# Values estimated by a neural network for materials that may not exist

CuPd(110) on CaF2(111) (fluorite structure)
functional: ML-r²SCAN+rVV10 with HSE06 band edges
φ_Bn: 4.2 eV